Estimates for ideal, clean interfaces

sodium chloride (100)/lithium telluride (110) stack by surrogate r2SCAN+rVV10 -> W_sep 0.2 J/m2
Ti8C5(01-12)/silver(111) stack by surrogate r2SCAN+rVV10 -> W_sep 2.1 J/m2
magnesium fluoride (100)/silicon carbide (110) (F-43m) stack by surrogate r2SCAN+rVV10 -> W_sep 1 J/m2
potassium magnesium fluoride (100)/zinc gallium selenide (001) stack by surrogate r2SCAN+rVV10 -> W_sep 0.5 J/m2
scandium monosilicide (001)/sodium(110) stack by surrogate r2SCAN+rVV10 -> W_sep 0.9 J/m2
film of AgMg(110) on nickel disilicide (111) by surrogate r2SCAN+rVV10 (remark: this method has passed no lab check, and failed one on pairs that react) -> W_sep 2.1 J/m2
Pd4Se(100)/NdCd(100) stack by surrogate r2SCAN+rVV10 -> W_sep 4.5 J/m2
Pd(001) on PtSi(210) (MnP structure) by surrogate r2SCAN+rVV10 (remark: this method has passed no lab check, and failed one on pairs that react) -> W_sep 3.5 J/m2
yttrium pyrogermanate (100)/rhombohedral copper aluminum oxide (01-12) stack by surrogate r2SCAN+rVV10 -> W_sep 1 J/m2
aluminum(111)/tin(101) stack by surrogate r2SCAN+rVV10 -> W_sep 1.3 J/m2
film of sodium(110) on hafnium nitride (110) by surrogate r2SCAN+rVV10 (remark: this method has passed no lab check, and failed one on pairs that react) -> W_sep 1.5 J/m2
Fm-3m Rh(110) on Pnma Ni2Si(101) by surrogate r2SCAN+rVV10 -> W_sep 4.6 J/m2
hafnium(10-11)/vanadium monoboride (010) stack by surrogate r2SCAN+rVV10 -> W_sep 5.3 J/m2
hafnium nitride (100)/HfRu(110) stack by surrogate r2SCAN+rVV10 -> W_sep 3.3 J/m2
P4/mmm TiAlN2(001) [rock salt (100)] on Fm-3m PtSn2(111) by surrogate r2SCAN+rVV10 -> W_sep 1.4 J/m2
R-3 La4Ti3O12(10-14) on Pnma CaZrO3(010) by surrogate r2SCAN+rVV10 -> W_sep 1.6 J/m2
tantalum nitride (10-10) (P-62m)/aluminum carbide (0001) stack by surrogate r2SCAN+rVV10 (remark: this method failed a lab check: work of separation) -> W_sep 2.9 J/m2
trinickel phosphide (101)/rhombohedral gallium oxide (0001) stack by surrogate r2SCAN+rVV10 (remark: this method failed a lab check: work of separation) -> W_sep 1.4 J/m2
R-3m As(0001) on Cmcm Ta3N5(001) by surrogate r2SCAN+rVV10 (remark: this method failed a lab check: work of separation) -> W_sep 0.7 J/m2
dimolybdenum nitride (100)/silver subfluoride (10-10) stack by surrogate r2SCAN+rVV10 -> W_sep 2.2 J/m2
titanium diselenide (0001)/YIr2(111) stack by surrogate r2SCAN+rVV10 -> W_sep 2.1 J/m2
P312 SrGeTeO6(11-20) on C2/c ZnSiO3(100) by surrogate r2SCAN+rVV10 -> W_sep 1.3 J/m2
nickel diantimonide (110)/lanthanum oxytelluride (102) stack by surrogate r2SCAN+rVV10 (remark: this method failed a lab check: work of separation) -> W_sep 0.6 J/m2
calcium chromate (100)/hexagonal molybdenum ditelluride (0001) stack by surrogate r2SCAN+rVV10 -> W_sep 0.4 J/m2